Surrogate-model predictions

{"compound": "zinc-blende SiGe", "space_group": "F-43m", "system": "single W atom replacing Si with an interstitial Li atom as its nearest neighbour, an ordered alloy", "method": "ML-estimated HSE06", "binding energy of the neutral pair [eV]": 0.66}
{"compound": "c-silicon", "system": "interstitial N paired with interstitial vanadium", "method": "estimated DFT-HSE06", "binding energy ((N(i)–vanadium(i))⁺ from N(i)⁰ + vanadium(i)⁺, positive if bound) [eV]": 2.13}
{"compound": "BeO", "space_group": "P63mc", "system": "-2 state of the Ta_Be–V_Be complex, wurtzite", "method": "ML-r2SCAN", "migration barrier [eV]": 2.48}
{"compound": "CoSi2", "system": "vacancy-mediated Re_Si (V_Si partner), fluorite-type", "method": "ML-estimated r2SCAN", "long-range migration barrier [eV]": 2.33}
{"compound": "cubic CdTe", "system": "one Cd atom in an interstitial position immediately neighbouring F on the Te sublattice", "method": "ML-predicted HSE06", "binding energy (positive if they attract) (F_Te(+1) + Cd_i(0) + e⁻ → F_Te–Cd_i(0)) [eV]": 1.59}
{"compound": "4H-SiC", "space_group": "P63mc", "system": "zirconium replacing a silicon atom beside an aluminum atom occupying a silicon site", "method": "ML-estimated HSE06", "neutral-state association energy [eV]": -0.12}
{"compound": "C", "space_group": "Fd-3m", "system": "Zn interstitial in the 0 charge state, diamond-cubic", "method": "ML-r2SCAN", "migration enthalpy [eV]": 2.4}
{"compound": "monoclinic Ga2O3", "system": "empty Ga lattice site adjacent to an interstitial Na atom", "method": "ML-HSE06", "binding energy (positive if they attract) (Fermi level at the conduction band's bottom) [eV]": 2.72}
{"compound": "hexagonal La2O3", "system": "Al_La-C_O complex", "method": "ML-HSE06", "binding energy with the Fermi level at mid-gap [eV]": 1.84}
{"compound": "wurtzite ZnO", "space_group": "P63mc", "system": "Te in place of one O atom next to a Ni_i interstitial", "method": "ML-predicted HSE06", "binding energy (positive if they attract) (Te_O(0) + Ni_i(+2) → Te_O–Ni_i(+2)) [eV]": 0.43}
{"compound": "α-quartz SiO2", "space_group": "P3221", "system": "Al on Si's site next to interstitial Fe", "method": "estimated HSE06", "binding energy in the neutral charge state [eV]": 4.44}
{"compound": "ZnS", "system": "interstitially diffusing Ru [+4], zinc-blende", "method": "ML-HSE06", "rate-limiting migration barrier [eV]": 1.63}
{"compound": "zinc-blende ZnSe", "system": "C_Zn with a neighbouring V_Zn [0]", "method": "ML-predicted r2SCAN", "migration barrier [eV]": 2.22}
{"compound": "zinc-blende InP", "system": "S on P's site next to Ta on In's site", "method": "ML-estimated HSE06", "remark": "shallow levels aren't counted", "thermodynamic +3/+2 level above the valence band [eV]": 0.36}
{"compound": "bixbyite In2O3", "system": "nearest-neighbour configuration of Lu occupying one In site and Na substituting for In", "method": "ML-predicted HSE06", "energy gain upon Lu_In(0) + Na_In(0) → Lu_In–Na_In(0) [eV]": 0.2}
{"compound": "bixbyite Y2O3", "system": "manganese atom at an interstitial site beside arsenic at an oxygen site", "method": "surrogate HSE06", "remark": "shallow levels aren't counted", "ε(+6/+5) measured down from the conduction band edge [eV]": 4.71}
{"compound": "germanium", "system": "fluorine substituting for germanium next to a Cu_i interstitial", "method": "estimated HSE06", "defect-pair binding energy for F_Ge(+1) + Cu_i(+1) → F_Ge–Cu_i(+2) [eV]": 0.6}
{"compound": "HfSiO4", "space_group": "I41/amd", "system": "silver atom occupying a hafnium site paired with a beryllium interstitial", "method": "surrogate HSE06", "binding energy, neutral complex from neutral partners [eV]": 10.22}
{"compound": "zinc-blende GaAs", "space_group": "F-43m", "system": "single P atom replacing As adjacent to Nb substituting for Ga", "method": "surrogate HSE06", "binding energy for all-neutral constituents [eV]": 0.19}
{"compound": "fluorite CaF2", "system": "cadmium atom occupying a calcium site next to interstitial fluorine", "method": "ML-predicted HSE06", "remark": "shallow levels aren't counted", "energy of the 0/-1 transition above the valence band top [eV]": 2.07}
{"compound": "monoclinic HfO2", "system": "complex of Y on the Hf site and an extra, interstitial O atom", "method": "surrogate HSE06", "charge-conserving binding energy for Y_Hf(-1) + O_i(0) → Y_Hf–O_i(-1) [eV]": 0.34}
{"compound": "α-quartz GeO2", "space_group": "P3121", "system": "In on Ge's site next to interstitial N", "method": "ML-predicted HSE06", "equilibrium binding energy at the host's own trapped hole's level [eV]": 0.78}
{"compound": "ZrO2", "space_group": "P21/c", "system": "Pt(i)(+4), monoclinic", "method": "ML-estimated r2SCAN", "migration enthalpy [eV]": 3.47}
{"compound": "bixbyite Sc2O3", "system": "nearest-neighbour pair of P substituting for O and Ta occupying one Sc site", "method": "surrogate HSE06", "association energy for P_O(-1) + Ta_Sc(-1) → P_O–Ta_Sc(-2) [eV]": 0.76}